Machine-learning estimates, not calculations

| compound | theory | remark | work of separation (WoS) [J/m^2] |
|---|---|---|---|
| Nb3B4(101) on a zirconium(10-11) substrate | estimated r2SCAN+rVV10 | - | 4.66 |
| YPt2(111) on a Ni5Ge3(100) substrate | estimated r2SCAN+rVV10 | - | 3.5 |
| titanium carbide (100) on a Ti9Se2(010) substrate | estimated r2SCAN+rVV10 | - | 2.46 |
| Ti2AlN(10-10) on a Rb2HgO2(110) substrate | estimated r2SCAN+rVV10 | this method failed a lab check: work of separation | 1.56 |